Machine-learning estimates, not calculations

Formula & Theory & Remark & Interfacial work of separation [J m-2] \\
\hline
AuZn(110) [Pm-3m] deposited on RbLaSe2(10-14) [R-3m] & ML-estimated r²SCAN+rVV10 & this method failed a lab check: work of separation & 0.82 \\
ZrSe3(001) [P21/m] deposited on ZnO(11-20) [P63mc] & ML-estimated r²SCAN+rVV10 & - & 0.45 \\
TaIr3(110) [Pm-3m] deposited on Si(100) [Fd-3m] & ML-estimated r²SCAN+rVV10 & this method failed a lab check: work of separation & 4.87 \\
K(110) on B2O3(01−11) (trigonal boria structure) & ML-estimated r²SCAN+rVV10 & this method failed a lab check: a work of adhesion's change between two substrates & 0.53 \\
InBi(001) [P4/nmm] deposited on LaS(100) [Fm-3m] & ML-estimated r²SCAN+rVV10 & - & 0.76 \\
NbN(10-12) [P-6m2] deposited on FeF2(001) [P42/mnm] & ML-estimated r²SCAN+rVV10 & this method failed a lab check: work of separation & 2.49 \\
film of RuAl(110) on IrO2(101) & ML-estimated r²SCAN+rVV10 & this method has passed no lab check, and failed one on pairs that react & 3.66 \\
Fd-3m Mg2GeO4(110) on Pa-3 PtAs2(110) & ML-estimated r²SCAN+rVV10 & - & 1.56 \\
ScSb(100) [Fm-3m] deposited on Ca3WO6(001) [P21/c] & ML-estimated r²SCAN+rVV10 & this method failed a lab check: work of separation & 1.08 \\
Ru(0001) [P63/mmc] deposited on TaN(11-20) [P-62m] & ML-estimated r²SCAN+rVV10 & - & 3.09 \\
NbTe2(20-1) [C2/m] deposited on Ba3MgNb2O9(0001) [P-3m1] & ML-estimated r²SCAN+rVV10 & this method failed a lab check: work of separation & 0.55 \\
Pm-3m ScPd3(110) on I4/mmm Pt2Si(112) & ML-estimated r²SCAN+rVV10 & - & 3.75 \\